# Neural-network predictions for possibly hypothetical materials (not first-principles results)

We ran ML-r²SCAN on SrCo3Si2Ir2Rh (P3m1) and found that its E_form is -0.4 eV/atom.

When Na2In2H6RuPbO11 (P-1, no. 2) is calculated with ML-r2SCAN+rVV10, the E_form is -1.4 eV/atom.

When KCo4Ag12 (Im-3, no. 204) is calculated with ML-r²SCAN, the E_form is 0.2 eV/atom.

When RhIr10Ti4SbO32 (Fmm2, no. 42) is calculated with ML-HSE, the E_form is -1.5 eV/atom.